Neural-network predictions for materials that may not exist

[ML-r2SCAN+U] Gd2Ni2O5 (Pnma): hole density of states mass = 4.3 m_e
[ML-r2SCAN+rVV10] rhombohedral HgTl4Ce2Cs4Cl16 (R3): hole density of states mass = 21.5 m_e
[ML-r2SCAN] CsCuF3 (Pnma): hole density of states mass = 8.8 m_e
[ML-r2SCAN+U+rVV10] trigonal PaCdBr6 (P-31m): hole density of states mass = 20.9 m_e
[ML-r2SCAN+rVV10] orthorhombic P2H2Cl2Cu2B3 (Pnna): hole density of states mass = 4.0 m_e
[ML-r2SCAN] TlBiPu2S4 (Cmcm): hole density of states mass = 3.38 m_e
[ML-r2SCAN] Ba3CaSiN4 (Pnna): hole density of states mass = 3.67 m_e
[ML-r2SCAN] rhombohedral SnCaLa2Se6 (R-3): hole density of states mass = 1.58 m_e
[ML-r2SCAN+rVV10] monoclinic CdCe2Cs2S6 (C2/m): hole density of states mass = 6.1 m_e
[ML-r2SCAN+rVV10] orthorhombic HgMgAs4 (F222): hole density of states mass = 1.01 m_e
[ML-r2SCAN] Mn2Sc2S5 (P2/m): hole density of states mass = 1.88 m_e
[ML-r2SCAN+rVV10] monoclinic ZrCsTe3 (Cc): hole density of states mass = 1.74 m_e
[ML-r2SCAN] Ba2SrCd2O4 (C2/m): hole density of states mass = 3.21 m_e
[ML-r2SCAN] Ba2UO5(OH) (P1): hole density of states mass = 6.2 m_e
[ML-r2SCAN] BaGa12O19 (P21/c): hole density of states mass = 8.0 m_e
[ML-r2SCAN] triclinic YKAs2S6 (P-1): hole density of states mass = 3.08 m_e
[ML-r2SCAN+rVV10] monoclinic Ba2Sn2GeH2Pb (P2/m): hole density of states mass = 0.72 m_e
[ML-r2SCAN] monoclinic AuAc3O6 (P2/m): hole density of states mass = 3.85 m_e
[ML-r2SCAN+rVV10] KRbZrTe3 (P21/m): hole density of states mass = 1.45 m_e
[ML-r2SCAN] orthorhombic SnIn4S4 (P212121): hole density of states mass = 3.42 m_e
[ML-r2SCAN+rVV10] monoclinic ZrF2Cl4 (C2/m): hole density of states mass = 5.9 m_e
[ML-r2SCAN+rVV10] monoclinic AuPbNaS2 (P2/c): hole density of states mass = 0.85 m_e
[ML-r2SCAN] Lu2CdO4 (Fd-3m): hole density of states mass = 6.5 m_e
[ML-r2SCAN] monoclinic Sr2MgB2O6 (C2/c): hole density of states mass = 4.3 m_e